Output of a DFT surrogate:

ML-r2SCAN with HSE06's shift run on glassy (SiO2)0.87(Ta2O5)0.107(B2O3)0.023 (remark: a learned potential made the glass; this method failed a lab check) finished: predicted band gap energy by the Tauc method = 5.57 eV
ML-r2SCAN meta-GGA run on triclinic Gd8RuTa7O31Ir [P1], (-311)-oriented surface finished: surface energy per unit area = 1.30 J/m^2
ML-r2SCAN meta-GGA run on CoPt2Sn4 [R-3m], (01-12) surface finished: surface energy per unit area = 0.96 J/m^2
ML-r2SCAN meta-GGA run on melt-quenched amorphous W88Mo12 (at.%) (remark: a learned potential made the glass) finished: mass per unit volume = 16.65 g/cc
ML-r2SCAN+rVV10 with HSE06 band edges run on LiF(100) with a Te2SO7(010) overlayer finished: valence band step from LiF to Te2SO7 = -0.41 eV
ML-r2SCAN+rVV10 run on P-3m1 La2O3(0001) on Fd-3m LaRu2(110), fit 3 (remark: this method failed a lab check) finished: separation work = 1.79 J/m^2
ML-r2SCAN meta-GGA run on tetragonal ordered Ga0.5Al0.5Sb [I-42d], aluminum–gallium anti-site defect pair, charge: 0 finished: formation energy of a close antisite pair = 0.05 eV
an ML model of a dielectric-dependent hybrid + spin-orbit coupling run on interface of β-AlGaO3 with β-In0.5Al1.5O3 on a (010) β-Ga2O3 substrate (remark: this method failed a lab check) finished: conduction band step from β-AlGaO3 to β-Al1.5In0.5O3 = -0.29 eV
ML-HSE06 + spin-orbit coupling run on interface of ZnTe0.125S0.875 with ZnS on a (001) Si0.59Ge0.41 substrate (remark: this method failed a lab check) finished: conduction band step from ZnS0.875Te0.125 to ZnS = 0.08 eV
ML-HSE06 hybrid DFT run on tetragonal Li2HgBr4 [I-4] finished: predicted band gap Eg = 3.55 eV
an ML model of a dielectric-dependent hybrid + spin-orbit coupling run on interface of Ag0.5Na0.5NbO3 with Na0.5K0.5SbO3 on a (001) PrScO3 substrate (remark: this method failed a lab check) finished: conduction band step from Na0.5Ag0.5NbO3 to K0.5Na0.5SbO3 = -1.50 eV
ML-r2SCAN meta-GGA run on orthorhombic Ca2Pd4Sn3 [Cmce] finished: ΔHf = -0.72 eV atom⁻¹
ML-r2SCAN+rVV10 with HSE06 band edges run on BaCu2O2(101) with a SrCuAs(10-10) overlayer finished: valence band step from BaCu2O2 to SrCuAs = 2.03 eV
ML-r2SCAN+rVV10 run on BeSe(110)/Sc2Si2O7(010) (remark: this method failed a lab check) finished: separation work = 0.88 J/m^2
ML-HSE06 hybrid DFT run on tetragonal K2ZrBr5Cl [I4mm] finished: predicted band gap Eg = 3.58 eV
ML-r2SCAN meta-GGA run on cubic ZnSiSn [F-43m] finished: ΔHf = 0.24 eV atom⁻¹
ML-r2SCAN+rVV10 run on glassy Al0.98Si0.02O0.771N0.493 (remark: a learned potential made the glass) finished: mass per unit volume = 3.09 g/cc
ML-r2SCAN with HSE06 band edges run on ScPd2Ga/α-Ga2O3(11-20) (remark: this method failed a lab check) finished: φBn = 0.46 eV
ML-HSE06 hybrid DFT run on triclinic Na2H7P3O9 [P-1], (1-10)-oriented surface, from the bulk band edges finished: ionization potential (IP) = 8.26 eV
ML-r2SCAN meta-GGA run on Ta2FeB6 [P6/mmm], (11-21) surface finished: work function = 4.58 eV
ML-HSE06 hybrid DFT run on monoclinic TiTaVO6 [Pc] finished: clamped-ion dielectric permittivity ε(∞) = 5.43
ML-HSE06 hybrid DFT run on triclinic Sr8Lu9V3O36 [P1] finished: predicted band gap Eg = 3.48 eV
ML-r2SCAN meta-GGA run on tetragonal NaNi15Th16O32 [I4/m], V(O)^× defect, under oxygen-rich conditions finished: E_f = 5.83 eV
ML-r2SCAN+rVV10 run on Pb(001) in contact with corundum-structured In2O3(11−20) (remark: this method failed a lab check) finished: ideal work of separation (W_sep) = 0.79 J/m^2